Properties predicted by machine learning for known or invented materials (not simulated directly).

ML-r2SCAN+U+rVV10 predicts that BiFeGeO5 in C2/c, No. 15 has an estimated band gap of 2.44 eV.

ML-r2SCAN predicts that Ca3MoO5 in P1, No. 1 (remark: without LO-TO splitting) has a highest Γ-point phonon frequency of 681 1/cm.